Estimates, from a fitted model

Columns: ML-estimated formation enthalpy [eV/atom]; ML-estimated highest phonon frequency [cm⁻¹]; ML-estimated Debye temperature [K]; ML-estimated average atomic volume [Å³ per atom]
CaGeS₃ | -1.3 440 294 23.4
B₆Cd₅Cr₄O₂₀ | -2.3 1200 517 10.31
W₂O₅ (space group Pnma) | -2.1 920 409 12.78
Ba2F5 | -3.7 340 268 17.11
AlHS2 (space group Pnma) | -0.9 2100 354 18.47
CrNi₃ | 0.00 280 476 11.18
ZrSeTe | -1.3 250 200 27.2
Ce₂CrN₃ | -1.6 630 423 13.50
Al₇Ni | -0.22 370 475 15.72
LuMg₂ | -0.09 240 268 25.0
GaS₀.₂Se₀.₈ | -0.9 340 217 23.7
Si₂AgIn (space group Cmcm) | 0.06 350 264 19.45
Sm₃Fe₅O₁₂ | -2.6 720 500 12.23
Al₂Te | -0.29 370 266 26.1
La₃Ga₁₁ (space group Immm) | -0.55 230 306 20.6
Na2LiBrO | -1.8 440 368 17.13